Estimates for ideal, clean interfaces

Calculations on hexagonal AuSn (10-10) with a cubic Au (100) overlayer with surrogate r2SCAN+rVV10 yield a work of separation of 1.8 J/m². With surrogate r2SCAN+rVV10, we obtain for R-3c RhF3(01-12) on Pmc21 AlInN2(010) [wurtzite (10-10)] a work of separation of 1.7 J/m².